Estimates, from a fitted model

compound | ML-estimated elastic constant C11 [GPa]
P4_2/mnm Nb20.38Zr0.02Ru5.7Ge3.9 | 328
CuAl4 | 151
P6_3/m Ge3Co4 | 256
Mn0.435Cu0.0483Si0.3333Ni0.4833 | 200
Tm0.7Er0.3 | 85
Cs3Cd2NiBr9 | 31.9
RbBaF3 | 71
NiLiF3 | 145